# Learned estimates of DFT results for materials that may not exist (not simulated directly)

[ML-hybrid DFT (HSE06)] chrysoberyl-type BeCr2O4, nitrogen substituting for oxygen (remark: further charges may be stable): transition level above valence band (+1/0) = 0.54 eV
[ML-DFT (r2SCAN)] Ta4TiN5 (space group C2/m), neutral nitrogen vacancy defect, under nitrogen-rich conditions: formation energy = 1.83 eV
[ML-r²SCAN+rVV10] Cs2Al2SiTcO8 (space group P-1) (remark: without LO-TO splitting): highest zone-center phonon frequency = 1038 cm-1
[ML-HSE06 + spin-orbit coupling] interface of Ga0.3125Al0.6875Sb with MgSe0.5S0.5 grown on ZnSe(110) (remark: this method failed a lab check): electron barrier from the first layer into the second = 0.39 eV
[ML-DFT (r2SCAN)] K3Ca2 (space group R-3m): estimated band gap = 0.00 eV
[ML-r²SCAN with HSE06 band edges] Sc5Sn3/AlAs (001) metal-semiconductor junction (remark: this method failed a lab check): electron barrier = 0.52 eV
[ML-r²SCAN+rVV10] PSbO4 (space group C2/c), (71-1) surface: ionization energy = 7.02 eV
[ML-r²SCAN+U+rVV10] KLiInGaCl8 (space group C2/m): formation energy = -1.66 eV/atom
[ML-r²SCAN+rVV10] (110)-oriented MgTi3Si2OsRu2 surface (space group Fm-3m): surface energy = 2.35 J/m2
[ML-HSE06 + spin-orbit coupling] Al0.25Ga0.75As/In0.375Al0.4375Ga0.1875P on GaAs(001) (remark: this method failed a lab check): electron barrier from the first layer into the second = -0.07 eV
[ML-r²SCAN+rVV10] RuAl (110) on a NiSi2 (110) substrate (remark: this method failed a lab check): work of separation = 3.84 J/m²
[ML-DFT (r2SCAN)] Mg2GeCeN4 (space group Pmn21): mean lattice thermal conductivity with one isotope of each element at 300 K by the Boltzmann equation in r2SCAN = 19.3 W/(m K)